Approximate values from a learned model (not first-principles results):

Calculations on Hf5Si3 on top of InAlP2(110) with ML-r2SCAN with HSE06 band edges (remark: this method failed a lab check) yield a barrier height ΦBn of 0.94 eV.